Output of a DFT surrogate for materials that may not exist (not simulated directly):

When Al1 Nb1 Ni6 in No. 194 is calculated with ML-r2SCAN, the estimated E_gap is 0.00 eV.
When Ag on N's site in SrBe2N2 in I4/mcm is calculated with ML-r²SCAN with HSE06 band edges (remark: further charges may be stable), the (0/-) acceptor level above the valence band is 2.70 eV.
We ran ML-r2SCAN on an amorphous SiO2–HfO2 dielectric stack incorporating a layer of Mo–Mg–O with cation fractions of 50% Mo and 50% Mg (remark: a learned potential made the glass; this method failed a lab check; the HfO2 is largely crystalline) and found that its threshold voltage shift is -0.240 V.
When Fm-3m RbH(100) on Pm-3m UO3(100) is calculated with ML-r²SCAN+rVV10 with HSE06 band edges, the ΔEv (RbH relative to UO3) is 1.16 eV.
We ran ML-r2SCAN on amorphous 68.4ZrO2·11.8Al2O3·11.8B2O3·7.9La2O3 (remark: a learned potential made the glass) and found that its total dielectric constant (electronic + ionic) is 17.8.
We ran ML-r2SCAN on Ag2 Fe1 Rh2 in No. 71 and found that its plasma energy ħω_p is 4.67 eV.
When a (113)-oriented Ga5 Nb1 Rh6 surface in No. 65 is calculated with ML-r2SCAN, the r²SCAN adsorption energy of O is -1.01 eV.
When the Bi(01-12)/monolayer ZrS3 contact is calculated with ML-r²SCAN+rVV10 with HSE06 band edges (remark: this method failed a lab check), the electron Schottky barrier is 0.11 eV.
When La5 Pt2 Si2 in No. 65 is calculated with ML-r2SCAN, the bulk modulus is 64 GPa.
We ran ML-r2SCAN on the GaN(000-1)/ZrN interface and found that its interface energy is 0.64 J m⁻².
When PdO2 (2L) is calculated with ML-r²SCAN+rVV10 (remark: this method failed a lab check), the work of separation W_sep is 0.384 J m⁻².
We ran ML-r²SCAN+rVV10 on amorphous Ga18As4S78 (remark: a learned potential made the glass) and found that its volumetric mass density is 2.62 g/cm³.